Crystal  Functional  γ_int [J/m2]
TaGe₂/GaN(10-10) interface  ML-DFT (r2SCAN)  1.70
CaGe/Ge(001) interface  ML-DFT (r2SCAN)  0.53
CaGe₂/3C-SiC(110) interface  ML-DFT (r2SCAN)  1.83
LaC2 on c-BN(110)  ML-DFT (r2SCAN)  2.79